# Estimates from a network trained on simulations for known or invented materials

formula, space group, system, method, remark, result
Co2CuSnGe, P-6m2, (10-10) surface, ML-DFT (r2SCAN), -, surface energy per unit area 1.36 J/m^2
amorphous Sb28As29Sn12Te31, -, -, ML-r²SCAN+rVV10, a learned potential made the glass, density ρ 5.85 g cm⁻³
ZnF2, No. 136, -, ML-DFT (r2SCAN), -, bulk modulus B 116 GPa
amorphous La50Zr31Hf19 oxynitride with 34% N, -, -, ML-DFT (r2SCAN), a learned potential made the glass, low-frequency dielectric constant 26.0
SrAl2Si2O8, C2/c, -, ML-DFT (r2SCAN), -, ε(0) 7.4
GaIn8Al4Ti2Sr, No. 157, (2-1-13) face, ML-DFT (r2SCAN), -, surface energy per unit area 0.75 J/m^2
Ga5As5H5IBr4, No. 31, -, ML-r²SCAN+rVV10, -, electron effective mass 0.28 m_e
ZnFeF5, P21/c, "(001) surface, from the bulk band edges", ML-hybrid DFT (HSE06), -, ionization potential (IP) 10.71 eV
PtRu2Fe3V2, No. 146, -, "ML-r²SCAN, quasi-harmonic to first order", -, average linear CTE at 300 K (r2SCAN) 8.9 10⁻⁶/K
Co9Ba2O14, No. 148, Cu(Ba) defect, "an ML model of the study of a defect (r²SCAN+rVV10, against HSE06's band edges)", further charges may be stable, "E_form (mid-gap Fermi level, growth conditions favoring the defect) 2.46 eV"
P6_3/mcm Mn5Ge3 (10-10) on an Ia-3 Sc2O3 (110) substrate, -, -, ML-r²SCAN+rVV10, this method failed a lab check, W_sep 1.20 J/m^2
Fm-3m VN (100) on a Pm-3m BaZrO3 (110) substrate, -, -, ML-r²SCAN+rVV10, this method failed a lab check, W_sep 1.28 J/m^2
CaRu2O6, P-31m, "Ca migration by the interstitial mechanism, charge: 2, path: the easiest", ML-HSE06 on a learned potential's paths, -, diffusion energy barrier 1.05 eV
Fm-3m VN (100) on an I4mm BaSrTi2O6 (110) [perovskite (100)] substrate, -, -, ML-r²SCAN+rVV10, this method failed a lab check, W_sep 2.18 J/m^2
"Si (001)–NbAl3 interface, with La segregation", -, -, ML-DFT (r2SCAN), -, interfacial energy per unit area (γ_int) 0.98 J/m^2
Zr, No. 141, silicon dissolved at low concentration, ML-DFT (r2SCAN), -, solution energy E_sol (elemental solute reference) -1.15 eV
NiCo3P8F32, No. 40, -, ML-r²SCAN+U+rVV10, -, electron effective mass 36 m_e
"interface of InxAl1−xAs (x = 0.75) with Cd0.875Mg0.125S0.6875Se0.3125, (001) orientation, at the in-plane lattice constant of Al0.5Ga0.5As0.25Sb0.75", -, -, ML-HSE06 with spin–orbit coupling, this method failed a lab check, Ec(Cd0.875Mg0.125S0.6875Se0.3125) - Ec(In0.75Al0.25As) 0.05 eV
I4/m Ta4N5 (001)/Fm-3m CaTe (100) interface, -, -, ML-r²SCAN+rVV10 with HSE06 band edges, this method failed a lab check, electron injection barrier 0.42 eV
monolayer arsenene on CuZn(110), -, -, ML-r²SCAN+rVV10 with HSE06 band edges, this method failed a lab check, electron injection barrier 0.59 eV
VSr3Sb3, No. 12, -, ML-DFT (r2SCAN), -, modulus of elasticity in shear 19.8 GPa
Pt (111) on NiGe (210), -, -, ML-r²SCAN+rVV10, this method failed a lab check, W_sep 3.22 J/m^2
monolayer PdSe2/Cu (100), -, -, ML-r²SCAN+rVV10, -, unrelaxed work of separation W_sep 2.01 J/m^2
"interface of β-(AlxGa1−x)2O3 (x = 0.75) with β-Ga2O3, (001) orientation, at the in-plane lattice constant of β-Ga2O3", -, -, an ML model of a dielectric-dependent hybrid with spin–orbit coupling, this method failed a lab check, Ev(β-Al1.5Ga0.5O3) - Ev(β-Ga2O3) -0.26 eV